Rough figures, taken from calculations and perturbed at random.

In the approximate HSE06 description of Mg on Hf's site next to a vacancy of O in HfO2 (Pca21), the E_CBM - E(-/2-) is 1.22 eV.
We report the approximate HSE06 E_CBM - E(0/-) for the (V_Mo + P_S) complex in molybdenite (MoS2) (P6_3/mmc, No. 194) (remark: P_S–v_Mo(0) can rearrange into a lower defect; P_S–v_Mo(-1) can rearrange into a lower defect; P_S–v_Mo can rearrange into a lower defect) as about 1.2 eV.
Within the approximate HSE06 approximation, the E_CBM - E(0/-) for C on O's site next to Cl on O's site in alpha-Al2O3 (R-3c) (remark: C_O–Cl_O(-1) has rearranged away from the named sites) takes the value about 3.64 eV.
For the (V_Si + P_Si) complex in beta-Si3N4 (P6_3/m, No. 176) (remark: the host may rearrange around P_Si–v_Si(-2); P_Si–v_Si can rearrange into a lower defect), approximate HSE06 gives the E_CBM - E(2-/3-) as 3.1 eV.
At the approximate HSE06 level, the E_CBM - E(0/-) for the (Hf_Al + Hf_Al) complex in theta-Al2O3 (remark: the host may rearrange around Hf_Al–Hf_Al(-1)) is about 0.29 eV.
The approximate HSE06 E_CBM - E(+/-) for the (V_Zr + F_O) complex in ZrSiO4 (I4_1/amd, No. 141) (remark: the host may rearrange around F_O–v_Zr(+1)) is 5.60 eV.
For Mg on Si's site next to Mg on Si's site in beta-Si3N4 (P63/m), approximate HSE06 gives the E_CBM - E(2-/3-) as about 3.49 eV.
As for the (F_O + C_O) complex in o-HfO2 (Pca2_1, No. 29) (remark: the host may rearrange around C_O–F_O(+5); C_O–F_O(+5) may not be converged), the E_CBM - E(5+/4+) with approximate HSE06 comes out at 2.99 eV.
The E_CBM - E(-/2-) that approximate HSE06 assigns to the (Ge_Si + C_O) complex in low quartz (SiO2) (remark: C_O–Ge_Si can rearrange into a lower defect) is about 2.3 eV.
The E_CBM - E(-/2-) that approximate HSE06 assigns to V_Zn in wurtzite ZnO (P6_3mc, No. 186) is about 0.83 eV.
The approximate HSE06 value of the E_CBM - E(2+/2-) for the (N_Se + N_Se) complex in zinc-blende ZnSe (remark: the host may rearrange around N_Se–N_Se(+2)) is about 1.13 eV.
